Surrogate-model predictions

formula  method  interface separation energy [J m-2]
fcc Ni(110)/hexagonal PtSb(10-11) stack  ML-r2SCAN+rVV10  3.06